Estimates from a network trained on simulations:

[ML-DFT (r2SCAN)] CsSmP4O12 in P21: strongest IR peak position = 1051 cm^-1
[ML-DFT (r2SCAN)] LiAgSnSeS4 in P21: arithmetic mean of the phonon frequencies = 193 cm^-1
[ML-r2SCAN+rVV10] MgZnSSe in R3m: maximum phonon gap = 21 cm^-1
[ML-DFT (r2SCAN)] Ti5Cd4C3 in R-3m: TD = 442 K